La2FeGaO6 (lanthanum iron gallium oxide) in No. 148, (11-20)-oriented surface, from the bulk band edges by ML-r2SCAN+U => VBM depth below vacuum 6.16 eV